Machine-learning estimates, not calculations

alpha-quartz germania, lithium atom occupying a germanium lattice site paired with a zinc atom occupying a germanium lattice site | surrogate HSE06 hybrid DFT | complex binding energy (positive if bound) for (Li_Ge–Zn_Ge)^{2-} from Li_Ge^{-} + Zn_Ge^{-} 0.99 eV
2H-molybdenum disulphide [P63/mmc, hexagonal], bromine atom occupying a sulfur lattice site paired with a magnesium atom occupying a molybdenum lattice site | ML-HSE06 hybrid DFT (remark: shallow levels aren't counted) | transition level ε(2-/-) measured down from the CBM 0.77 eV
monoclinic ordered Hf0.5Zr0.5O2 [Pc, monoclinic], magnesium atom occupying a zirconium lattice site paired with a manganese atom occupying a zirconium lattice site, chemically ordered alloy | ML-predicted HSE06 hybrid DFT | complex binding energy (positive if bound) for (Mg_Zr–Mn_Zr)^{5-} from Mg_Zr^{2-} + Mn_Zr^{3-} -0.71 eV
wurtzite gallium(III) nitride, cobalt at an interstitial site paired with a native gallium interstitial | ML-HSE06 hybrid DFT (remark: shallow levels aren't counted) | transition level ε(2+/4+) measured down from the CBM 1.8 eV
zinc-blende indium(III) phosphide, fluorine atom occupying a phosphorus lattice site paired with a magnesium atom occupying an indium lattice site | ML-estimated HSE06 hybrid DFT | complex binding energy (positive if bound) for (F_P–Mg_In)^{0} from F_P^{+} + Mg_In^{-} 0.9 eV
2H-WS2 [P63/mmc], Nb on W's site next to interstitial Cr | ML-HSE06 hybrid DFT | complex binding energy (positive if bound) for Fermi energy at the conduction band edge 0.4 eV
zinc-blende gallium(III) arsenide [F-43m, cubic], nitrogen atom occupying an arsenic lattice site paired with a phosphorus atom occupying a gallium lattice site | estimated HSE06 hybrid DFT | complex binding energy (positive if bound) for (N_As–P_Ga)^{0} from N_As^{0} + P_Ga^{0} 0.82 eV
diamond cubic Si [Fd-3m], Bi on Si's site next to interstitial Cr | ML-estimated HSE06 hybrid DFT | complex binding energy (positive if bound) for (Bi_Si–Cr_i)^{+} from Bi_Si^{0} + Cr_i^{+} 0.26 eV
h-boron nitride [P63/mmc, hexagonal], iodine atom occupying a nitrogen lattice site paired with a strontium atom occupying a boron lattice site | ML-predicted HSE06 hybrid DFT (remark: shallow levels aren't counted) | transition level ε(2-/-) measured from the VBM 5.4 eV
tetragonal stannous oxide, Co_i diffusion, charge state +1 | surrogate r2SCAN meta-GGA | migration barrier 0.74 eV
Si3N4 [P63/m], As migration by the interstitial mechanism, β-phase, charge +3 | ML-estimated r2SCAN meta-GGA | migration barrier 0.26 eV
polar orthorhombic hafnia, diffusion of the In_Hf-Vac_Hf complex, charge state -5 | ML-estimated r2SCAN meta-GGA | migration barrier 2.42 eV
zinc-blende ZnS [F-43m], Ga on Zn's site next to Ta on Zn's site | surrogate HSE06 hybrid DFT (remark: shallow levels aren't counted) | transition level ε(+/2+) measured from the VBM 2.46 eV
corundum (aluminum oxide), boron atom occupying an aluminum lattice site paired with a titanium atom occupying an aluminum lattice site | estimated HSE06 hybrid DFT (remark: shallow levels aren't counted) | acceptor ionization energy (-/0) 5.94 eV
zinc-blende GaP [F-43m], Ti on Ga's site next to a vacancy of Ga | surrogate HSE06 hybrid DFT | complex binding energy (positive if bound) for (Ti_Ga–Vac_Ga)^{3-} from Ti_Ga^{0} + Vac_Ga^{3-} 0.29 eV
zircon-type ZrSiO4, potassium atom occupying a silicon lattice site paired with a phosphorus atom occupying a silicon lattice site | estimated HSE06 hybrid DFT | complex binding energy (positive if bound) for neutral pair from neutral constituents 5.27 eV